These calculated values have been blurred a little, so none is exact

TiO2, Mg_Ti–V_Ti complex in charge state -6, anatase / approximate HSE06 (remark: The guest and the vacancy have formal charges of one sign, so they may repel, and be kept together only by the definition) / long-range migration barrier (along [0 1 0]): 1.81 eV
bixbyite Sc2O3, Zn in interstitial configuration in charge state 0 / approximate r2SCAN / migration enthalpy (in all three dimensions): 0.71 eV
SiC, +2 state of Zn interstitial, 4H / approximate r2SCAN / energy barrier for diffusion (excluding formation) (within the (0 0 1) plane): 1.07 eV
WSe2 (P63/mmc), N_i carrying total charge 0, bulk 2H, unpaired electrons: 1 / approximate r2SCAN / rate-limiting migration barrier (within the (0 0 1) plane): 2.2 eV
Y3Al5O12 (Ia-3d), migration of interstitial W, garnet, charge +2, unpaired electrons: 2 / approximate r2SCAN / hopping barrier for long-range diffusion (in all three dimensions): 0.75 eV
AlN (P63mc), Y_Al bound to a nearest-neighbour Al vacancy, q = -3, wurtzite / approximate HSE06 / energy barrier for diffusion (excluding formation) (within the (0 0 1) plane): 2.71 eV
Rh (Fm-3m), C interstitial, fcc / approximate r2SCAN / migration barrier (in all three dimensions): 1.9 eV
Co (P63/mmc), vacancy-mediated Cu diffusion, hcp, on Co's site, paired with a vacancy of Co / approximate r2SCAN / energy barrier for diffusion (excluding formation) (in all three dimensions): 0.4 eV